ML-r2SCAN+rVV10 gives rhombohedral GaIrP2S6 in R3m a bulk modulus of 38.6 GPa.